These calculated values have been blurred a little, so none is exact.

[approximate r²SCAN+rVV10 with HSE06 band edges] The barrier height for electrons going from HfSiO4 to ZrO2 for a monoclinic ZrO2 (110)/tetragonal HfSiO4 (110) heterostructure is about -0.88 eV.
With approximate r2SCAN, the upper bound for the barrier height of long-range 3-D migration for ruthenium diffusing interstitially in yttrium oxyfluoride (YOF) (R-3m, #166, rhombohedral, 1+ charge state, unpaired electrons: 1) (remark: The lowest form's or the saddle's largest moves, in the smaller cell and then in HSE06, add up to over 0.8 Å, so HSE06's value is less sure) is 3.51 eV.
With the approximate r2SCAN functional, the ε(2+/+) − Ev for the (F(O)–Ti(Hf)) defect complex in ordered Hf0.5Zr0.5O2 (Pc, #7, ordered alloy) works out to about -0.6 eV.
For the unrelaxed work of separation of a Hf3Zr/SiO2 gate stack (remark: a learned potential made the glass), approximate r2SCAN yields 4.28 J m⁻².
The E(solute at interface) − E(solute in bulk Al0.25Ga0.75N) for Cd in place of Al or Ga at the interface of Al0.25Ga0.75N on GaN(0001) (2.85×10¹⁴ per cm²), according to approximate r2SCAN, is -0.04 eV.
This section concerns VPd2 on an AlGaN2 (0001) substrate (remark: this method failed its lab check), whose φBn in approximate r²SCAN with HSE06 band edges is 1.40 eV.
With the approximate PBE0 functional, the association energy (Ta(Sn)^+ + Zn(Sn)^0 -> (Ta(Sn)-Zn(Sn))^+, positive if bound) for the (Ta(Sn)–Zn(Sn)) defect complex in cassiterite (tin dioxide) works out to 0.31 eV.
At the approximate r2SCAN level, the Em in the (0 0 1) plane for Ar migration by the interstitial mechanism in La2O3 (P-3m1, hexagonal, charge 0) is about 0.2 eV.
